ML-DFT (r2SCAN) gives Bi₇Ni₆ (space group C2/m) a magnetisation of 0.019 T. ML-DFT (r2SCAN) gives HfNiPtZn (space group P1̄) a magnetisation of 0.028 T.